Learned estimates of DFT results for real and hypothetical materials (not simulated directly).

ScZr3N (space group #31), neutral V_N, N-rich
functional: ML-r2SCAN meta-GGA
defect formation energy: 4.3 eV

ZrTe2 (zirconium ditelluride) (space group #164), neutral V_Zr, Zr-rich
functional: ML-r2SCAN+rVV10
defect formation energy: 4.9 eV

Ag3GeBr2F6 (space group #12), neutral V_Ge, Ge-rich
functional: ML-r2SCAN meta-GGA
defect formation energy: 9.5 eV

Cr3(AsO4)2 (space group #14), neutral V_Cr, Cr-rich
functional: ML-r2SCAN+U
defect formation energy: 2.8 eV

Zn3O2Se (space group #36), neutral V_Se, Se-rich
functional: ML-r2SCAN meta-GGA
defect formation energy: 3.4 eV

La3TaC4 (space group #65), neutral V_C, C-rich
functional: ML-r2SCAN meta-GGA
defect formation energy: 0.3 eV

Ti3N4 (titanium(IV) nitride) (space group #63), neutral V_N, N-rich
functional: ML-r2SCAN meta-GGA
defect formation energy: 0.7 eV

Hf4AuHg (space group #123), neutral V_Hg, Hg-rich
functional: ML-r2SCAN+rVV10
defect formation energy: 1.9 eV

Ta3Ru8Sn5 (space group Cmmm), neutral Ru vacancy, Ru-rich
functional: ML-r2SCAN meta-GGA
defect formation energy: 0.3 eV

L21 Rh2MnAl, neutral V_Mn, Mn-rich
functional: ML-r2SCAN meta-GGA
defect formation energy: 2.1 eV

MgCaS2 (space group Pnma), neutral S vacancy, S-rich
functional: ML-HSE06+D3
defect formation energy: 4.7 eV

Ba3VSe5 (space group #62), neutral v_Se, Se-rich
functional: ML-r2SCAN+rVV10
defect formation energy: 2.7 eV

Ba7Al4Sn9 (space group #42), neutral V_Sn, Sn-rich
functional: ML-r2SCAN meta-GGA
defect formation energy: 1.0 eV

VGa2 (space group #71), neutral v_Ga, Ga-rich
functional: ML-r2SCAN meta-GGA
defect formation energy: 1.4 eV

ScSb3Te6 (space group #166), neutral V_Te, Te-rich
functional: ML-r2SCAN+rVV10
defect formation energy: 1.6 eV

Ca3Mg3W2C3N3 (space group #176), neutral V_N, N-rich
functional: ML-r2SCAN meta-GGA
defect formation energy: 3.5 eV